# Learned estimates of DFT results for real and hypothetical materials (not simulated directly)

Crystal & Symmetry & System & Theory & Remark & Result \\
\hline
TiHg2MoW2Au3 & P4/nmm & - & ML-r2SCAN & - & predicted VBM–CBM gap 0.00 eV \\
fluorite-type NiSi2 (110)/orthorhombic MoP2 (111), coincidence cell 3 & - & - & ML-r2SCAN+rVV10 & this method failed a lab check & W_sep 2.10 J/m2 \\
ScSb on 6H-SiC (0001) & - & - & ML-r2SCAN with HSE06 band edges & this method failed a lab check & barrier height Φ_Bn 1.05 eV \\
amorphous Co83Ge7B10 & - & - & ML-r2SCAN & a learned potential made the glass; the modulus is about 15% above a fully relaxed glass's & elastic modulus (E) 153 GPa \\
amorphous (GeO2)0.61(ZnO)0.39 & - & - & ML-r2SCAN+rVV10 & a learned potential made the glass & density 4.67 g/cc \\
amorphous (SiO2)0.802(La2O3)0.099(TiO2)0.066(ZrO2)0.033 & - & - & ML-r2SCAN with HSE06's shift & a learned potential made the glass; this method failed a lab check & predicted optical gap E_opt from Tauc extrapolation 5.09 eV \\
junction between LaAlO3 and KTaxNb1−xO3 (x = 0.5) on a (001) LaAl0.75Sc0.25O3 substrate & - & - & an ML model of a dielectric-dependent hybrid + SOC & this method failed a lab check & barrier height for holes going from LaAlO3 to KTa0.5Nb0.5O3 0.07 eV \\
Li2SrSnTe4 (lithium strontium tin telluride) & I-42m & - & ML-r2SCAN+rVV10 & - & shear elastic modulus 13.3 GPa \\
junction between InxGa1−xAs (x = 0.9375) and AlxGa1−xSb (x = 0.875) on a (001) In0.375Ga0.625As substrate & - & - & ML-HSE06 + SOC & this method failed a lab check & barrier height for electrons going from In0.9375Ga0.0625As to Al0.875Ga0.125Sb 0.92 eV \\
Sr3Mg6Ga5Ag16 intermetallic & Pnma & - & ML-r2SCAN & - & bulk modulus 67 GPa \\
YGa on InGaP2(001) & - & - & ML-r2SCAN & - & γ_int -0.90 J/m2 \\
Sc6Ni5Bi3B2N2 & I4/mmm & - & ML-r2SCAN & - & unscreened plasma frequency 2.79 eV \\
Ni2PbSi & Pbcm & (120) surface & ML-r2SCAN & - & surface energy per unit area 1.06 J/m2 \\
junction between KTaO3 and LaAlxIn1−xO3 (x = 0.5) on a (001) SrSnO3 substrate & - & - & an ML model of a dielectric-dependent hybrid + SOC & this method failed a lab check & barrier height for electrons going from KTaO3 to LaAl0.5In0.5O3 2.41 eV \\
Hf8O15 & Imm2 & (001) surface & an ML model of the study of adsorption in HSE06 (starting from r2SCAN's structures) & - & HSE06-calculated hydrogen adsorption energy ΔE_H -0.22 eV \\
La3CuSiSe7 & P63 & Ag on Si's site & ML-HSE06 & further charges may be stable & (0/-) level relative to the valence band maximum 0.39 eV \\
NdNi2As2 & I4/m & - & ML-r2SCAN & - & bulk modulus 118 GPa \\
Fm-3m LiI(100) on Pm-3m Ca3BiN(100) & - & - & ML-r2SCAN+rVV10 with HSE06 band edges & - & barrier height for holes going from LiI to Ca3BiN -3.65 eV \\
BaSn2O5 (barium tin oxide) & Cmcm & - & ML-HSE06 & - & predicted VBM–CBM gap 3.09 eV \\
TaLi3Se2S6 & Pmm2 & neutral Se vacancy defect, Se-rich growth conditions & ML-r2SCAN+rVV10 & - & ΔE_f 0.60 eV \\
amorphous As59Ti24Mg17 oxide & - & - & ML-r2SCAN & a learned potential made the glass & predicted energy gap including band tails 3.04 eV \\
a-Te$_{28.7}$Hf$_{4.7}$O$_{66.7}$ & - & - & ML-r2SCAN with HSE06's shift & a learned potential made the glass; this method failed a lab check & predicted optical gap E_opt from Tauc extrapolation 3.62 eV \\
AgInS2 & P-4m2 & neutral S vacancy, S-rich & ML-r2SCAN & - & ΔE_f 2.07 eV \\
monolayer BiOBr on NiTe2 & - & - & ML-r2SCAN+rVV10 & - & ideal work of separation (unrelaxed) 0.24 J/m2 \\
Al (111)/PdSi (011) interface & - & - & ML-r2SCAN+rVV10 & this method failed a lab check & W_sep 2.03 J/m2 \\
tetragonal YSi2 (103) on rhombohedral KPrTe2 (0001) & - & - & ML-r2SCAN+rVV10 with HSE06 band edges & this method failed a lab check; 4f levels left out & barrier height Φ_Bn 1.74 eV \\
Y6PtAg5 intermetallic & Cmmm & - & ML-r2SCAN & - & unscreened plasma frequency 4.23 eV \\
TiPtZn & P63/mmc & - & ML-r2SCAN & - & predicted VBM–CBM gap 0.00 eV \\
ZrW4Si2 (zirconium tungsten silicide) & Pnnm & (120) face & ML-r2SCAN & - & surface energy per unit area 2.70 J/m2 \\
MnGeO4 & I41md & Ge on Mn's site & ML-DD-RSH-CAM & further charges may be stable & (+/0) level relative to the valence band maximum 0.57 eV \\
BaSr(O2)2 & P4/mmm & - & ML-r2SCAN & without LO-TO splitting & highest optical phonon frequency at Γ 949 1/cm \\
Ac2O3 & Pbcn & interstitial Ac & ML-HSE06 & further charges may be stable & (+/0) level relative to the valence band maximum 4.41 eV \\